| Formula | Functional | Grain boundary segregation free energy [eV] |
|---|---|---|
| sulfur in tungsten at 900 K | ML-r2SCAN | -2.87 |
| aluminum in gold at 650 K | ML-r2SCAN | -0.28 |
| iron in tantalum at 850 K | ML-r2SCAN | -0.92 |
| palladium in hexagonal close-packed cobalt at 900 K | ML-r2SCAN | -0.26 |